Estimated by a model fitted to DFT

## FeAs2(101) covered by orthorhombic BaTiO3(100)
surrogate r2SCAN+rVV10 results
work of separation (WoS): 0.84 J/m^2

## Li(110) on MoSi-ended Mo3Si(001) (A15 structure)
surrogate r2SCAN+rVV10 results
remark: this method has passed no lab check, and failed one on pairs that react
interfacial cleavage energy: 2.12 J/m^2